Estimates for ideal, clean interfaces

Within ML-predicted r2SCAN+rVV10, orthorhombic InS(100)/orthorhombic SiS2(010) is found to have an interfacial work of separation of 0.16 J/m^2.
the interface between Pt(001) and W5Si3(101) (W5Si3 type) was studied in ML-predicted r2SCAN+rVV10 (remark: this method has passed no lab check, and failed one on pairs that react), where its interfacial work of separation equals 4.86 J/m^2.
hexagonal Zn(10-10)/cubic TbHg(111) was studied in ML-predicted r2SCAN+rVV10, where its interfacial work of separation equals 2.01 J/m^2.
Within ML-predicted r2SCAN+rVV10, hexagonal Hf2S(10-12)/tetragonal CdSiAs2(110) (remark: this method failed a lab check: work of separation) is found to have an interfacial work of separation of 2.69 J/m^2.
cubic NdTe(100)/hexagonal Hf(10-10) was studied in ML-predicted r2SCAN+rVV10, where its interfacial work of separation equals 1.82 J/m^2.
hexagonal Nb2GaC(0001)/orthorhombic BiGaO3(001) was studied in ML-predicted r2SCAN+rVV10 (remark: this method failed a lab check: work of separation), where its interfacial work of separation equals 2.48 J/m^2.
the interface between Ba(110) and LaGaO3(120) (orthorhombic perovskite type) was studied in ML-predicted r2SCAN+rVV10 (remark: this method failed a lab check: a work of adhesion's change between two substrates), where its interfacial work of separation equals 1.59 J/m^2.
I4/m Nb5Te4(110) on I-42d SiO2(100) was studied in ML-predicted r2SCAN+rVV10 (remark: this method failed a lab check: work of separation), where its interfacial work of separation equals 1.12 J/m^2.
cubic NbC(100)/cubic Li(110) was studied in ML-predicted r2SCAN+rVV10, where its interfacial work of separation equals 1.75 J/m^2.
tetragonal YSi2(001)/trigonal CaI2(0001) was studied in ML-predicted r2SCAN+rVV10 (remark: this method failed a lab check: work of separation), where its interfacial work of separation equals 0.27 J/m^2.
cubic InTe(111)/orthorhombic VB(010) was studied in ML-predicted r2SCAN+rVV10, where its interfacial work of separation equals 2.63 J/m^2.
cubic AlP(110)/cubic RbCl(110) was studied in ML-predicted r2SCAN+rVV10, where its interfacial work of separation equals 0.38 J/m^2.
cubic CuAu3(111)/orthorhombic YSi(010) was studied in ML-predicted r2SCAN+rVV10, where its interfacial work of separation equals 2.48 J/m^2.
Pmmn RuB2(001) on R-3c Ga2O3(01-12) was studied in ML-predicted r2SCAN+rVV10 (remark: this method failed a lab check: work of separation), where its interfacial work of separation equals 1.73 J/m^2.
Within ML-predicted r2SCAN+rVV10, tetragonal Cu2HgSiTe4(001)/tetragonal CdZnTe2(112) [zincblende (110)] is found to have an interfacial work of separation of 0.34 J/m^2.
hexagonal LaZn5(10-10)/rhombohedral Zr3O(10-11) was studied in ML-predicted r2SCAN+rVV10, where its interfacial work of separation equals 2.82 J/m^2.